Learned estimates of DFT results (not simulated directly).

With ML-DFT-r2SCAN, we obtain for VAl$_2$Ge (P4/mmm) an average interband dielectric loss factor ε″ over the 800–2500 nm band of 33.3. With ML-DFT-r2SCAN, we obtain for La$_2$Zn$_2$GeP (P$\bar{6}$m2) an average interband dielectric loss factor ε″ over the 800–2500 nm band of 12.4. Calculations on ZrCrGe (Pnma) with ML-DFT-r2SCAN yield an average interband dielectric loss factor ε″ over the 800–2500 nm band of 27.0. Calculations on Fe2Pd4AuAl3 (P-4m2) with ML-DFT-r2SCAN yield an average interband dielectric loss factor ε″ over the 800–2500 nm band of 33.5. With ML-DFT-r2SCAN, we obtain for Tb5Ti4Mn4 (I4/m) an average interband dielectric loss factor ε″ over the 800–2500 nm band of 39.3. Calculations on La$_8$Sc$_4$Ni$_9$AgAu$_2$ (P312) with ML-DFT-r2SCAN yield an average interband dielectric loss factor ε″ over the 800–2500 nm band of 40.1. With ML-DFT-r2SCAN, we obtain for Zr$_3$Sc$_2$Nb$_3$In$_3$Ga$_3$B$_2$ (Cmmm) an average interband dielectric loss factor ε″ over the 800–2500 nm band of 27.2. Calculations on La$_3$Ag$_8$Co (Pmmn) with ML-DFT-r2SCAN yield an average interband dielectric loss factor ε″ over the 800–2500 nm band of 44.2.